## hexagonal Ba2YbGaPt9 [P-6m2]
ML-r2SCAN meta-GGA results
worst-axis resistivity scaling figure of merit ρ0 × λ: 41.9 ×10⁻¹⁶ Ω m²

## orthorhombic Ca6ZnSi2 [Immm]
ML-r2SCAN meta-GGA results
worst-axis resistivity scaling figure of merit ρ0 × λ: 77 ×10⁻¹⁶ Ω m²